A fitted model's guesses.

Calculations on ZnO–In2O3–SnO2–GeO2 glass (40.9 mol% ZnO, 13.6 mol% In2O3, 25 mol% SnO2, 20.5 mol% GeO2) with ML-r2SCAN+rVV10 (remark: a learned potential made the glass) yield a material density of 6.0 g/cm3.
With ML-DFT-r2SCAN, we obtain for tetragonal Sr2Rh4AgSb3 [P-4m2, no. 115] an elastic shear modulus of 29 GPa.
Calculations on hexagonal Tl3ZnCd3Ag [P6_3/mmc, no. 194] with ML-DFT-r2SCAN yield a resistivity ρ at 300 K of 29 μΩ cm.
With ML-DFT-r2SCAN, we obtain for hexagonal La3CuIr2Ga3 [P-62m, no. 189] a ΔH_f of -0.7 eV atom⁻¹.
With ML-r2SCAN+rVV10, we obtain for SiO2–Al2O3–B2O3 glass (95.8 mol% SiO2, 2.6 mol% Al2O3, 1.6 mol% B2O3) (remark: a learned potential made the glass) an E_form of -3.0 eV atom⁻¹.
Calculations on a (110)-oriented monoclinic Tl(OH)Cl2·H2O surface [Cm, no. 8] with ML-r2SCAN+rVV10 yield a surface energy σ of 0.3 J/m².
Calculations on the (10-2) surface of VP4 [C2/m] with ML-DFT-r2SCAN yield a surface energy σ of 0.8 J/m².
Calculations on a N-on-P antisite in triclinic Ba12Fe5Co3PN15 [P-1, no. 2] with ML-r2SCAN with HSE06 band edges (remark: further charges may be stable) yield a charge-state transition level (0/-1) referenced to the VBM of 1.0 eV.
Calculations on Ba hopping between interstitial positions in inverse perovskite Ba3SiO (ion charge: 2, path: the easiest) with ML-r2SCAN+rVV10 on a learned potential's paths yield an E_m of 0.1 eV.
With ML-DD-r2SCANH, we obtain for monoclinic H6C9Br2 [C2/c, no. 15] a predicted E_gap of 4.8 eV.
With ML-r2SCAN+rVV10, we obtain for ZnCuAgI2Br2 [I-4] a predicted E_gap of 1.7 eV.
With ML-r2SCAN on a learned potential's paths, we obtain for vacancy-mediated Fe self-diffusion in tetragonal RbFeTe2 [I-4m2, no. 119] (ion charge: 1, path: the easiest) an E_m of 0.9 eV.